Approximate values from a learned model for possibly hypothetical materials

According to ML-r²SCAN, amorphous Al41Ta35As19Sc5 oxide (remark: a learned potential made the glass) has a predicted energy gap including band tails of 3.7 eV.
At the ML-HSE06 + SOC level, the Al0.125Ga0.875As0.5625P0.4375–Ge0.25Si0.75 heterointerface on a (001) Si0.5Ge0.5 substrate (remark: this method failed a lab check) shows an electron barrier from Al0.125Ga0.875As0.5625P0.4375 into Si0.75Ge0.25 of -0.5 eV.
According to ML-r²SCAN, orthorhombic ZrSc4Ta4Al2Ir7 (Pmn21) has an intrinsic resistivity at 300 K of 73 μΩ-cm.
At the ML-PBEsol level, rhombohedral Mg4HoHf15 (R-3m) shows an E_form of 0.1 eV atom⁻¹.
At the ML-HSE06 level, orthorhombic Na3Fe6As2O22 (Pnma) shows a predicted electronic band gap of 1.4 eV.
According to ML-r²SCAN, the (130) surface of orthorhombic CaSm2Cu2O6 (Cmcm) (from the bulk band edges) (remark: 4f levels left out) has an ionization potential of 4.3 eV.
According to ML-r²SCAN+rVV10 with HSE06 band edges, F-43m AlAs(110) on Cc BiScO3(010) has a hole barrier from AlAs into BiScO3 of 2.1 eV.
At the ML-r²SCAN level, tetragonal Li2MgH4 (I4/mmm) (at a temperature of 300 K) shows a κ_lat without phonon-isotope scattering of 10 W m-1 K-1.
At the ML-HSE06 level, rhombohedral SbO(AsO4) (R-3m) shows a predicted electronic band gap of 3.8 eV.
At the ML-RPBE level, the (116) surface of HfZrPt2Cu2In2 (P-4m2) shows a DFT (RPBE) adsorption energy for O* of -1.8 eV.
According to ML-r²SCAN+U, monoclinic NiFe3O5Cl (C2) has an elastic shear modulus of 41 GPa.
According to ML-HSE06 + SOC, the Cd0.6875Zn0.3125Se–GaP0.25As0.75 heterointerface on a (001) GaAs substrate (remark: this method failed a lab check) has an electron barrier from Zn0.3125Cd0.6875Se into GaAs0.75P0.25 of 0.6 eV.
At the ML-r²SCAN level, triclinic Ra2U2Si4GeO18 (P1) (temperature: 300) shows a r2SCAN-BTE orientationally averaged lattice thermal conductivity at 300 K in the isotopically pure limit of 1.2 W m-1 K-1.
At the ML-r²SCAN+rVV10 with HSE06 band edges level, a film of NiAl(110) on TiO2(100) (rutile structure) shows an n-type barrier height of 0.3 eV.
At the ML-r²SCAN level, crystalline V3Pb on amorphous HfO2 (remark: a learned potential made the glass; this method failed a lab check) shows an effective work function (EWF) of 3.9 eV.
According to ML-RPBE, the (010) surface of monoclinic Sr4AlIrO8 (P21/c) has a RPBE-calculated adsorption energy E_ads for OH of 0.3 eV.
At the ML-HSE06 level, the (101) surface of LaSeF (P4/nmm) (from the bulk band edges) shows an ionization potential of 6.0 eV.
According to ML-r²SCAN, the (001) surface of orthorhombic Ni5Al2Ge (Cmmm) has a vacuum work function of 4.7 eV.
According to ML-r²SCAN+rVV10, LaVTe4Se5 (Pbcn) has an effective mass of holes of 1.2 m_e.
At the ML model of a dielectric-dependent hybrid + SOC level, the Ag0.5K0.5NbO3–SrSn0.75Zr0.25O3 heterointerface on a (001) CaZrO3 substrate (remark: this method failed a lab check) shows a hole barrier from K0.5Ag0.5NbO3 into SrZr0.25Sn0.75O3 of 1.0 eV.
At the ML-r²SCAN level, a dilute Ge solute in Zn (Fm-3m) shows a solution energy E_sol (elemental solute reference) of 0.7 eV.
According to ML-r²SCAN, the interchange of one Ag atom and one Rb atom in hexagonal RbAg3Al2 (P6/mmm) (charge: 0) has a site-exchange energy for two neighboring atoms of 1.8 eV.
According to an ML model of a learned potential, amorphous Sr38Ta38La24 oxide has a density of 6.0 g/cm3.
At the ML-r²SCAN level, amorphous Al60Hf26Y8Si6 oxide (remark: a learned potential made the glass) shows a total dielectric constant (electronic + ionic) of 12.
At the ML-r²SCAN level, B21Fe69W10 metallic glass (remark: a learned potential made the glass) shows a per-atom formation energy of 0.1 eV atom⁻¹.
At the ML-r²SCAN+rVV10 with HSE06 band edges level, a Se_Ge center in tetragonal Ga2GeSe (I-42d) (remark: further charges may be stable) shows an ε(+/0) − E_v of 1.2 eV.
According to ML-r²SCAN, the Al2O3/MgPt interface (remark: a learned potential made the glass; this method failed a lab check) has an effective work function (EWF) of 3.8 eV.
At the ML-HSE06 + SOC level, the Ga0.1875In0.8125As–In0.5625Al0.4375As0.625P0.375 heterointerface on a (001) GaAs substrate (remark: this method failed a lab check) shows an electron barrier from In0.8125Ga0.1875As into In0.5625Al0.4375As0.625P0.375 of 0.8 eV.
At the ML-r²SCAN+rVV10 with HSE06 band edges level, Cmcm Sr2Ta2O7(010) on P-4m2 InGaAs2(112) [zincblende (110)] shows a hole barrier from Sr2Ta2O7 into InGaAs2 of -3.7 eV.
According to ML-r²SCAN, orthorhombic CaSc2Ru (Cmcm) has a predicted electronic band gap of 0.0 eV.
According to ML-r²SCAN with HSE06 band edges, Ni3B on ZnO(0001) (remark: this method failed a lab check) has an n-type barrier height of -0.1 eV.
At the ML-r²SCAN+rVV10 level, SbI3(10-11) grown on K2SnCl6(100) (remark: this method failed a lab check) shows a work per unit area to separate the interface into two free surfaces of 0.2 J/m2.